Calculated results with some random noise added

W on the Hf site paired with a Hf vacancy carrying total charge -2 in HfO2 (Pca21) (polar orthorhombic) was studied in approximate HSE06, where its migration energy (along [1 0 0]) equals 2.91 eV.

Mg on Al's site next to Si on Al's site in α-Al2O3 (R-3c) was studied in approximate HSE06 (remark: some electrons of Mg_Al–Si_Al(-4) may be the host's own), where its ε(-2/-4) above the valence band maximum equals 8.42 eV.